Task: estimate the ML-r2SCAN and r2SCAN+rVV10 result for lithium indium sulfide (LiInS₂) (P3m1).
Answer: R (below Eg) 0.150

Task: estimate the ML-HSE06 result for SmGe₂B₃O₁₀ (Cmcm).
Answer: R (below Eg) 0.082

Q: What does ML-HSE06 give for Na₃WO₄Cl (P4/nmm)?
A: The R (below Eg) is 0.0512.

Q: What does ML-r2SCAN+U and HSE06 give for YBiW2O6 (P321)?
A: The R (below Eg) is 0.181.

Task: estimate the ML-HSE06 result for K₃Rb₄Ac₉Ge₃Te₁₃ (P1̄).
Answer: R (below Eg) 0.198

Q: What does ML-r²SCAN give for Suzuki-type Na₆MgBr₈?
A: The R (below Eg) is 0.0613.

Task: estimate the ML-HSE06 result for KCoSbF₇ (Fm3̄m).
Answer: R (below Eg) 0.0395

Q: What does ML-HSE06 give for BaBeZr2N4 (Cmcm)?
A: The R (below Eg) is 0.210.

Task: estimate the ML-r²SCAN result for Ba2YTaO6 (I4/m).
Answer: R (below Eg) 0.121

Q: What does ML-r²SCAN give for Ra₃Ga₂Ge₄O₁₄ (P321)?
A: The R (below Eg) is 0.090.

Q: What does ML-HSE06 give for KHgF3 (Pm-3m)?
A: The R (below Eg) is 0.0494.

Q: What does ML-r2SCAN+U and HSE06 give for SrMoS₄ (I4₁/a)?
A: The R (below Eg) is 0.179.

Q: What does ML-HSE06 give for NiCoTeO₆ (P4₂nm)?
A: The R (below Eg) is 0.260.

Task: estimate the ML-r2SCAN and r2SCAN+rVV10 result for MgHg3S4 (I-42m).
Answer: R (below Eg) 0.208

Task: estimate the ML-HSE06 result for LaNiPdO₆ (P312).
Answer: R (below Eg) 0.202

Q: What does ML-r²SCAN give for CaBi₂Sb₂O₉ (Cmc2₁)?
A: The R (below Eg) is 0.134.

Q: What does ML-HSE06 give for NiSrF5 (P-1)?
A: The R (below Eg) is 0.0513.

Q: What does ML-r2SCAN+U and HSE06 give for Zr₆SnRuO₁₈ (P1̄)?
A: The R (below Eg) is 0.161.

Q: What does ML-r2SCAN+U and HSE06 give for FeSi₃F₁₅ (Fmmm)?
A: The R (below Eg) is 0.0289.

Task: estimate the ML-HSE06 result for Ba14Sn3As12 (R3).
Answer: R (below Eg) 0.255

Q: What does ML-HSE06 give for CHfO3 (R-3)?
A: The R (below Eg) is 0.087.

Q: What does ML-HSE06 give for LiSmS2 (R-3m)?
A: The R (below Eg) is 0.155.

Task: estimate the ML-HSE06 result for AgMnGaTe₃ (Cm).
Answer: R (below Eg) 0.225

Q: What does ML-HSE06 give for triclinic CaGe₂O₅?
A: The R (below Eg) is 0.090.

Task: estimate the ML-HSE06 result for Ti(TeSe3)2 (P21/c).
Answer: R (below Eg) 0.322

Task: estimate the ML-HSE06 result for InCr(GaO3)2 (R-3).
Answer: R (below Eg) 0.114

Task: estimate the ML-r2SCAN and r2SCAN+rVV10 result for AlGeTe₃ (P3̄1m).
Answer: R (below Eg) 0.279

Task: estimate the ML-r²SCAN result for skutterudite rhodium triantimonide.
Answer: R (below Eg) 0.433

Task: estimate the ML-r2SCAN+rVV10 and PBEsol+U result for Ta₂Se₉ (C2/c).
Answer: R (below Eg) 0.274

Q: What does ML-r2SCAN and r2SCAN+rVV10 give for Na2Sm2HfPt2S10 (C2/c)?
A: The R (below Eg) is 0.200.

Task: estimate the ML-r2SCAN+U and HSE06 result for Li₂YUF₈ (I4̄).
Answer: R (below Eg) 0.0429

Q: What does ML-r²SCAN give for KTaN2 (I-42d)?
A: The R (below Eg) is 0.141.